ML estimates for possibly hypothetical materials (not simulated directly):

Q: What does ML-GGA-PBEsol give for NdNi4Si2 in Pnnm?
A: The B0 is 164 GPa.

Q: What does ML-r²SCAN with HSE06 band edges give for an Ir monovacancy in IrAsTe in P2_13, #198 (remark: further charges may be stable)?
A: The acceptor ionization energy (0/-) is 0.81 eV.

Task: estimate the ML-r²SCAN+rVV10 result for hexagonal GaN(10-10) grown on InSe(0001) [P6_3/mmc] (remark: this method failed a lab check).
Answer: work of interfacial separation 0.38 J/m2

Task: estimate the ML-r2SCAN meta-GGA result for a neutral As monovacancy in AuInAs2 in C2/m, #12 (arsenic chemical potential at its upper limit).
Answer: formation enthalpy 1.03 eV

Q: What does ML-r²SCAN+rVV10 give for C7H3N4I in P21?
A: The heat of formation is 0.21 eV/atom.

Q: What does ML-r2SCAN meta-GGA give for a (103)-oriented Th7Ir surface in I4/mmm, #139?
A: The surface energy per unit area is 1.19 J/m2.

Q: What does ML-r²SCAN+rVV10 give for a-Y22Sc18O60 (remark: a learned potential made the glass)?
A: The mass density (ρ) is 4.61 g/cm^3.

Q: What does ML-r²SCAN+rVV10 with HSE06 band edges give for the Zn(10-10)–single-layer GaS interface (remark: this method failed a lab check)?
A: The Schottky barrier Φn is 0.74 eV.

Task: estimate the ML-r2SCAN meta-GGA result for HgCd3Te4 in Amm2, #38.
Answer: G-modulus 13.9 GPa

Task: estimate the ML-r²SCAN+rVV10 result for the (310) surface of RaTiO3 in Pm-3m.
Answer: surface energy per unit area 1.15 J/m2

Q: What does ML-r²SCAN+rVV10 give for Pnma GeS(100) on R-3 SbI3(0001) (remark: this method failed a lab check)?
A: The work of interfacial separation is 0.24 J/m2.

Task: estimate the ML model of a dielectric-dependent hybrid+SOC result for β-Al0.5In0.25Ga1.25O3/β-Al1.25Ga0.75O3 on β-Al1.25In0.25Lu0.5O3(010) (remark: this method failed a lab check).
Answer: conduction band offset Ec(second layer) − Ec(first layer) 1.12 eV

Q: What does ML-HSE06+SOC give for In0.5625Al0.4375As0.0625P0.9375/GaP on GaAs(001) (remark: this method failed a lab check)?
A: The conduction band offset Ec(second layer) − Ec(first layer) is -0.20 eV.

Q: What does ML-r²SCAN+rVV10 with HSE06 band edges give for monolayer arsenene on Pt3Sn(111) (remark: this method failed a lab check)?
A: The Schottky barrier Φn is 0.74 eV.

Q: What does ML-r2SCAN meta-GGA give for amorphous SiO2/HfO2 with an oxide layer of 75% U and 25% Lu (remark: a learned potential made the glass; this method failed a lab check; the HfO2 is largely crystalline)?
A: The ΔVT is -0.140 V.

Q: What does ML-r²SCAN and r²SCAN+rVV10 give for V(NH3)3F3 in P2_1/c, #14?
A: The electronic contribution to the dielectric constant is 2.53.